Estimated by a model fitted to DFT

{"formula": "monoclinic HfO2", "sg": "P21/c", "case": "Mg on Hf's site next to Mn on Hf's site", "xc": "estimated hybrid DFT (HSE06)", "remark": "shallow levels aren't counted", "(-1/-2) defect level above the top of the valence band [eV]": 1.62}
{"formula": "2H-tungsten diselenide", "case": "Zn-Ta pair (Zn_W–Ta_W)", "xc": "estimated hybrid DFT (HSE06)", "pairing energy for Ta_W′ + Zn_W′ -> (Ta_W–Zn_W)′′ (energy cost of separating the pair) [eV]": -0.25}
{"formula": "β-silicon nitride", "case": "Se-C pair (Se_N–C_N)", "xc": "ML-hybrid DFT (HSE06)", "pairing energy for C_N^× + Se_N^• -> (C_N–Se_N)^• (energy cost of separating the pair) [eV]": 0.18}
{"formula": "hafnon (hafnium silicate)", "case": "Re-N pair (Re_Hf–N_O)", "xc": "ML-estimated hybrid DFT (HSE06)", "pairing energy for N_O^••••• + Re_Hf^••• -> (N_O–Re_Hf)^•••••••• (energy cost of separating the pair) [eV]": -3.62}
{"formula": "silicon", "case": "Co-Sr pair (Co_i–Sr_Si)", "xc": "surrogate hybrid DFT (HSE06)", "remark": "shallow levels aren't counted", "(0/-1) defect level above the top of the valence band [eV]": 0.78}
{"formula": "cubic zinc sulfide", "sg": "F-43m, No. 216", "case": "Ta–vacancy pair moving on the Zn sublattice, zinc-blende, q = +1", "xc": "surrogate DFT (r2SCAN)", "migration barrier [eV]": 1.82}
{"formula": "rhombohedral LaAlO3", "sg": "R-3c", "case": "Ti on Al's site next to Y on Al's site", "xc": "ML-estimated hybrid DFT (HSE06)", "remark": "shallow levels aren't counted", "(+1/0) defect level above the top of the valence band [eV]": 4.06}
{"formula": "monoclinic ordered Hf0.5Zr0.5O2", "sg": "Pc, No. 7", "case": "vacancy-Sc pair (v_Zr–Sc_Zr), ordered mixed crystal", "xc": "ML-predicted hybrid DFT (HSE06)", "remark": "shallow levels aren't counted", "(-3/-5) defect level above the top of the valence band [eV]": 2.18}